# Predictions of a model fitted to DFT for possibly hypothetical materials (not first-principles results)

At the ML-DFT (r2SCAN) level, monoclinic LiSrB₃S₆ (space group Cc, No. 9) shows a bulk modulus B_0 of 24.9 GPa.
According to ML-r2SCAN+rVV10, monoclinic C₈H₇ReO₃ (space group P2₁, No. 4) has an effective mass of a hole (m*_h) of 15.7 mₑ.
According to ML-DFT (r2SCAN), orthorhombic Ti₂ReAl₂ (space group Cmmm, No. 65) has a G-modulus of 93 GPa.
According to ML-r2SCAN+rVV10, monoclinic Sr(SeH)₂·2H₂O (space group C2/m, No. 12) has an effective mass of a hole (m*_h) of 1.57 mₑ.
According to ML-DFT (r2SCAN), the Ge–Si antisite pair in tetragonal Mg₂GeSiP₄ (space group I4̄, No. 82) (charge: 0) has an antisite pair formation energy (nearby sites) of 0.04 eV.
At the ML-hybrid DFT (HSE06) level, FeSb5O14 (space group C2/m) shows an estimated energy gap of 2.93 eV.
At the ML-r2SCAN+rVV10 level, Pnma Co2Si(101) on R-3m LiCoO2(10-14) (remark: this method failed a lab check) shows a work of separation (WoS) of 2.37 J/m2.
At the ML-r2SCAN+U level, orthorhombic RbZrVF₇ (space group Cmcm, No. 63) shows an electron effective mass of 12.5 mₑ.
At the ML-HSE06 + spin-orbit coupling level, the Ga₀.₂₅Al₀.₇₅Sb/In₀.₀₆₂₅Al₀.₄₃₇₅Ga₀.₅Sb heterojunction on GaSb(001) (remark: this method failed a lab check) shows a band offset VBM(first layer) − VBM(second layer) of -0.17 eV.
According to ML-DFT (r2SCAN), hexagonal Zn₃Fe₃Ag₉Te₂Pd₉Au₄ (space group P6̄m2, No. 187) has an estimated energy gap of 0.00 eV.
At the ML-DFT (r2SCAN) level, GeSn4C5 (space group I-4) shows an electronic part of the relative permittivity at the r²SCAN level of 9.5.
According to ML-r2SCAN+rVV10 with HSE06 band edges, I4/mmm NbPd3(001) on P63/mmc CoTe(0001) (remark: this method failed a lab check) has an n-SBH of 0.59 eV.